{"compound": "monoclinic CaAl4TePdO12", "space_group": "C2/c, no. 15", "system": "at 300 K", "method": "ML-r²SCAN", "lattice thermal conductivity κ_l in the absence of isotopic disorder [W/m-K]": 9.7}